Calculated results with some random noise added

monoclinic HfO2, N-on-O substitution in the first coordination shell of an empty O lattice site / approximate HSE06 / binding energy (positive if they attract) (N_O(-1) + v_O(0) → N_O–v_O(-1)): 0.23 eV